{"formula": "(132)-oriented PrAgOS surface", "sg": "No. 82", "case": "from the bulk band edges", "xc": "ML-HSE06 hybrid DFT", "remark": "4f levels left out", "E_vac − E_VBM [eV]": 5.3}
{"formula": "SrRu3O7", "sg": "Pnma", "case": "(210) surface, from the bulk band edges", "xc": "ML-HSE06 hybrid DFT", "E_vac − E_VBM [eV]": 5.8}
{"formula": "(211)-oriented GeVO4 surface", "sg": "No. 109", "case": "from the bulk band edges", "xc": "ML-HSE06 hybrid DFT", "E_vac − E_VBM [eV]": 7.8}
{"formula": "Sr2ZnSi2O7", "sg": "P-421m", "case": "(100) surface, from the bulk band edges", "xc": "ML-HSE06 hybrid DFT", "E_vac − E_VBM [eV]": 8.0}
{"formula": "(021)-oriented ordered PdTe0.5S1.5 surface", "sg": "No. 9", "case": "from the bulk band edges", "xc": "ML-HSE06 hybrid DFT", "E_vac − E_VBM [eV]": 5.8}
{"formula": "(010)-oriented Sn2O(VO4)2 surface", "sg": "No. 2", "case": "from the bulk band edges", "xc": "ML-HSE06 hybrid DFT", "E_vac − E_VBM [eV]": 9.4}
{"formula": "(001)-oriented Cu2MgHfSe2S2 surface", "sg": "No. 5", "case": "from the bulk band edges", "xc": "ML-HSE06 hybrid DFT", "E_vac − E_VBM [eV]": 6.2}
{"formula": "NbO(PO4)", "sg": "P212121", "case": "(011) surface, from the bulk band edges", "xc": "ML-HSE06 hybrid DFT", "E_vac − E_VBM [eV]": 10.5}